Compound  Functional  Valence offset (film less substrate) [eV]
La$_2$O$_2$S(01$\bar{1}$1) on a LiZnN(100) substrate  ML-r²SCAN+rVV10 with HSE06 band edges  -1.9